Note: every value here is a machine-learned estimate of the named method's result; none was calculated or measured. Some random noise has been added.

If estimated HSE06 is used for the Ta–Zn complex (Taᵢ–Znᵢ) in zinc-blende Si₀.₅Ge₀.₅ (an ordered alloy), the resulting association energy (positive if bound) for neutral defects is 0.9 eV.
We consider La on Ge's site next to interstitial O in diamond-cubic Ge (Fd-3m), for which the estimated HSE06 binding energy E_b (neutral pair from neutral constituents, energy released on pairing) is about 1.7 eV.
Estimated binding energy (positive if they attract) (between neutral defects) for interstitial Mn next to interstitial Sc in zinc-blende SiGe (F-43m, an ordered alloy) (estimated HSE06): 1.27 eV.
The estimated HSE06 number for the association energy (positive if bound) for neutral defects of the O(i)–F(Ge) pair in zinc-blende Si0.5Ge0.5 (an ordered alloy) is 2.57 eV.
